Output of a DFT surrogate for real and hypothetical materials (not first-principles results).

Within ML-r²SCAN, the (1 1 2̄) surface plane of BLa₃O₃S₃ [P1̄, No. 2] is found to have an ionisation energy of 5.18 eV.
The (0 0 1) surface plane of BaSe₂SiTe [Pnma, No. 62] was studied in ML-r²SCAN, where its ionisation energy equals 4.98 eV.
Within ML-r²SCAN+rVV10, the (0 0 1) surface plane of BaCsS₄V [Pnma, No. 62] is found to have an ionisation energy of 4.69 eV.
The (1 2 1) surface plane of antimony pentafluoride [I4/m, No. 87] was studied in ML-r²SCAN+rVV10, where its ionisation energy equals 10.27 eV.
The (011) surface of MgFe2Sn6Mo3O16 [P-1] was studied in ML-r²SCAN+rVV10, where its ionisation energy equals 4.29 eV.
Within ML-r²SCAN, the (101̄1) surface plane of InIrNa₂S₄ [R3̄m, No. 166] is found to have an ionisation energy of 4.16 eV.
The (110) surface of K2PtP2 [Cmcm] was studied in ML-r²SCAN+rVV10, where its ionisation energy equals 1.72 eV.
The (1 0 0) surface plane of Li₂O₄PbZn [Amm2, No. 38] was studied in ML-r²SCAN, where its ionisation energy equals 6.00 eV.
Within ML-r²SCAN+rVV10, the (1 0 1) surface plane of Al₂HgLi₂Te₁₀Zn₅ [C2, No. 5] is found to have an ionisation energy of 5.48 eV.
The (1 1 0) surface plane of Gd₃NTe₅Ti [Cmc2₁, No. 36] was studied in ML-r²SCAN, where its ionisation energy equals 5.12 eV.
The (0 0 1) surface plane of AlB₃O₁₁Pu₂Sr₂ [Pmma, No. 51] was studied in ML-r²SCAN+U, where its ionisation energy equals 2.91 eV.
The (0 1 0) surface plane of CaCrMg₂N₄ [Pmn2₁, No. 31] was studied in ML-r²SCAN, where its ionisation energy equals 4.00 eV.
The (0001) surface plane of C₂Mg₁₉N₇OSbSe₂ [P6₃/mmc, No. 194] was studied in ML-r²SCAN, where its ionisation energy equals 4.57 eV.
Within ML-r²SCAN, the (1 0 1̄) surface plane of Al₂As₁₀Au₃Li₁₀YZn₄ [C2, No. 5] is found to have an ionisation energy of 4.00 eV.
The (101) surface of FeOF [P4/nmm] was studied in ML-r²SCAN, where its ionisation energy equals 7.11 eV.
The (1 0 0) surface plane of In₇Li₃P₈ [I4̄m2, No. 119] was studied in ML-r²SCAN, where its ionisation energy equals 5.06 eV.
Within ML-r²SCAN+rVV10, the (1-11) surface of Ca10Mg5Au6O24 [P-1] is found to have an ionisation energy of 5.17 eV.
The (2 1 1) surface plane of Au₂O₆TeW [P2₁3, No. 198] was studied in ML-r²SCAN, where its ionisation energy equals 6.56 eV.
The (022̄1) surface plane of Mo₂S₂Se₄W [P3m1, No. 156] was studied in ML-r²SCAN+rVV10, where its ionisation energy equals 5.15 eV.
The (010) surface of La3AlTe6 [P21212] was studied in ML-r²SCAN, where its ionisation energy equals 5.14 eV.
The (0001) surface plane of B₂LaO₆Y [R3̄, No. 148] was studied in ML-r²SCAN, where its ionisation energy equals 4.88 eV.
The (011̄2) surface plane of IO₉P₃Sr₂ [P3̄, No. 147] was studied in ML-r²SCAN+rVV10, where its ionisation energy equals 6.75 eV.
The (2 1 1) surface plane of BaS₅Si₂ [Fd3̄m, No. 227] was studied in ML-r²SCAN+rVV10, where its ionisation energy equals 5.61 eV.
The (010) surface of Co2CuPSe4 [Pmn21] was studied in ML-r²SCAN, where its ionisation energy equals 4.98 eV.
Within ML-r²SCAN, the (0001) surface plane of HoKTe₂ [R3̄m, No. 166] (remark: 4f levels left out) is found to have an ionisation energy of 1.93 eV.
Within ML-r²SCAN+rVV10, the (110) surface of LiInTe2 [I-42d] is found to have an ionisation energy of 5.80 eV.
The (010) surface of Bi2Te3 [P21/c] was studied in ML-r²SCAN+rVV10, where its ionisation energy equals 5.10 eV.
The (101̄7) surface plane of Gd₂O₂P₂S₃ [R3̄m, No. 166] was studied in ML-r²SCAN, where its ionisation energy equals 5.12 eV.
The (1 0 1) surface plane of Na₃O₅Re [P2₁/c, No. 14] was studied in ML-r²SCAN, where its ionisation energy equals 5.20 eV.
The (01-18) surface of Ca2H3I [R-3m] was studied in ML-r²SCAN, where its ionisation energy equals 4.66 eV.
Within ML-r²SCAN+rVV10, the (100) surface of SrSeS2 [P-421m] is found to have an ionisation energy of 5.71 eV.
Within ML-r²SCAN+rVV10, the (1 1 0) surface plane of magnesium germanium nitride [I4̄2d, No. 122] is found to have an ionisation energy of 5.62 eV.